Q: What does ML-r2SCAN meta-GGA give for a dilute Pt solute in V in P63/mmc?
A: The heat of solution from its element is -1.97 eV.

Task: estimate the ML-r2SCAN meta-GGA result for a dilute Nb solute in Sn in I41/amd.
Answer: heat of solution from its element 1.62 eV

Q: What does ML-r2SCAN meta-GGA give for a dilute Zr solute in Nb in Im-3m?
A: The heat of solution from its element is 0.41 eV.

Q: What does ML-r2SCAN meta-GGA give for a dilute Se solute in Yb in Im-3m?
A: The heat of solution from its element is -2.94 eV.

Q: What does ML-r2SCAN meta-GGA give for an isolated Zn solute atom in Ru (ruthenium metal) in No. 194?
A: The heat of solution from its element is 0.47 eV.

Q: What does ML-r2SCAN meta-GGA give for a dilute Sr solute in Ag in P63/mmc?
A: The heat of solution from its element is 0.11 eV.

Task: estimate the ML-r2SCAN meta-GGA result for an isolated Ag solute atom in La (lanthanum) in No. 139.
Answer: heat of solution from its element -0.12 eV

Q: What does ML-r2SCAN meta-GGA give for an isolated Mn solute atom in Si (silicon) in No. 141?
A: The heat of solution from its element is 0.35 eV.